# Approximate values from a learned model (not calculations)

ML-DFT-r2SCAN gives glassy BaO-SiO2-SrO (31 mol% SiO2 and 11 mol% SrO, balance BaO) (remark: a learned potential made the glass) a total dielectric constant (electronic + ionic) of 13.4.
ML-r²SCAN on a learned potential's paths predicts that iron vacancy diffusion in orthorhombic Fe3NiBa2 [#25] (path: the easiest) has a migration energy barrier of 0.98 eV.
ML-r²SCAN+rVV10 predicts that amorphous As56Hf35Ge9 oxide (remark: a learned potential made the glass) has a Young's modulus E of 67 GPa.
ML-r²SCAN+rVV10 predicts that glassy Hf0.68Al0.18La0.14O1.04N0.53 (remark: a learned potential made the glass) has a Young's modulus E of 142 GPa.
ML-r²SCAN on a learned potential's paths gives boron vacancy diffusion in orthorhombic NiScB [#63] (path: the easiest) a migration energy barrier of 1.61 eV.
ML-DFT-r2SCAN gives NaLi2Ti4SbO12 [Cmc21] (at 300 K) an isotope-pure lattice thermal conductivity (LTC) of 3.05 W m-1 K-1.
ML-r²SCAN+rVV10 predicts that amorphous Al66Hf34 oxynitride with 55% N (remark: a learned potential made the glass) has a Young's modulus E of 178 GPa.
ML-DFT-r2SCAN gives orthorhombic In5CuLa6 [#65] a free-carrier plasma frequency of 2.51 eV.
ML-r²SCAN+rVV10 with HSE06 band edges predicts that the tetragonal TaO2(100)/orthorhombic AlInN2(100) [wurtzite (11-20)] contact (remark: this method failed a lab check) has an n-type barrier height of 0.11 eV.
ML-DFT-HSE06 predicts that orthorhombic TaCuLi2Se2S2 [#35] (remark: without LO-TO splitting) has a top zone-centre optical mode of 450 1/cm.
ML-DFT-r2SCAN gives tetragonal AlCuMgLi [#119] a free-carrier plasma frequency of 7.14 eV.
an ML model of a learned potential gives amorphous As75Ta25 oxide a density (d) of 4.53 g/cm³.
ML-DFT-r2SCAN gives tetragonal IrCo2Sc5 [#140] a bulk modulus of 93 GPa.
ML-r²SCAN+rVV10 predicts that glassy TeO2-Nb2O5-TiO2 (23.5 mol% Nb2O5 and 8.6 mol% TiO2, balance TeO2) (remark: a learned potential made the glass) has a ΔE_form of -1.96 eV atom⁻¹.
ML-DFT-r2SCAN predicts that Sc in Ni at 400 K has an intergranular segregation free energy of -1.00 eV.
an ML model of a learned potential predicts that amorphous Si28Ta4Se68 has a density (d) of 3.29 g/cm³.